Neural-network predictions for materials that may not exist (not first-principles results).

Ba1 Bi2 Fe1 O6 in R3, #146 | ML-r²SCAN+U | vibrational Helmholtz free energy at 1000 K: -317 meV atom⁻¹
iridium triphosphide (100) [Im-3] grown on tungsten diselenide (0001) [P63/mmc], fit 2 | ML-r²SCAN+rVV10 | minimum distance across the interface d_min: 3.2 Å